AlSb(001)/TaB interface
functional: ML-r2SCAN with HSE06 band edges
remark: this method failed a lab check
Φ$_{Bn}$: 1.0 eV

β-Ga$_2$O$_3$(100)/ScIn$_3$ interface
functional: ML-r2SCAN with HSE06 band edges
remark: this method failed a lab check
Φ$_{Bn}$: 0.1 eV